Estimates for ideal, clean interfaces

Task: estimate the ML-estimated r²SCAN+rVV10 result for TiRu (111)/TaN (11-20) [P-6m2].
Answer: work of separation 4.01 J/m²

Task: estimate the ML-estimated r²SCAN+rVV10 result for ZrPtGe (100)/Bi2OS2 (001) (remark: this method failed a lab check: work of separation).
Answer: work of separation 2.86 J/m²

Q: What does ML-estimated r²SCAN+rVV10 give for Fm-3m Ag(111) on Fm-3m Ar(100) (remark: this method failed a lab check: work of separation)?
A: The work of separation is 0.15 J/m².

Q: What does ML-estimated r²SCAN+rVV10 give for Pm-3m TiRu(100) on P3121 Te(10-10) (remark: this method failed a lab check: work of separation)?
A: The work of separation is 3.15 J/m².

Task: estimate the ML-estimated r²SCAN+rVV10 result for C2/m TiO(201) on I4/mmm In(110).
Answer: work of separation 1.69 J/m²

Q: What does ML-estimated r²SCAN+rVV10 give for TaO2 (110)/CaS (100) (remark: this method failed a lab check: work of separation)?
A: The work of separation is 0.98 J/m².

Task: estimate the ML-estimated r²SCAN+rVV10 result for a Co (0001)/CaMoO4 (001) (scheelite type) stack (remark: this method failed a lab check: a work of adhesion's change between two substrates).
Answer: work of separation 1.09 J/m²

Q: What does ML-estimated r²SCAN+rVV10 give for R-3m PdCoO2(01-12) on I4/m Ga2Te5(100) (remark: this method failed a lab check: work of separation)?
A: The work of separation is 0.6 J/m².

Task: estimate the ML-estimated r²SCAN+rVV10 result for Tl2O (0001)/SrZn2P2 (0001).
Answer: work of separation 0.51 J/m²

Task: estimate the ML-estimated r²SCAN+rVV10 result for Mg (0001)/Rb3AuO (110) (remark: this method failed a lab check: work of separation).
Answer: work of separation 0.23 J/m²

Q: What does ML-estimated r²SCAN+rVV10 give for HfB2 (0001)/Er2O2Se (0001) (remark: this method failed a lab check: work of separation)?
A: The work of separation is 2.52 J/m².

Q: What does ML-estimated r²SCAN+rVV10 give for Be (0001)/Ti3B4 (001)?
A: The work of separation is 3.35 J/m².